Estimates, from a fitted model

# ML-estimated elastic constant c44 [GPa]; ML-estimated enthalpy of formation from the elements [eV per atom]; ML-estimated average volume per atom [Å³ per atom]; ML-estimated melting temperature T_m [K]; ML-estimated thermal conductivity κ [W/(m K)]
Ta$_{0.9}$Nb$_{0.1}$C$_{0.98}$ 209 -0.74 10.98 3900 46.3
ZrSi$_{12}$ 68 -0.11 17.86 1300 23.9
HoCNi$_{2}$P$_{2}$ 79 -0.77 12.99 1600 13.0
Rb2SeBr6 9.4 -1.0 32.4 880 0.56
KCaTa$_{3}$Ag$_{3}$F$_{21}$ 6.2 -3.0 15.02 690 0.53
Mo$_{3}$Sb$_{2.49}$Te$_{4.51}$ 38.4 -0.26 24.6 1400 3.16
Mg$_{0.96}$Mn$_{0.04}$O$_{2}$H$_{2}$ 22.3 -1.9 8.18 1000 12.9
TiB$_{1.576}$Al$_{0.394}$ 205 -1.0 9.94 2800 57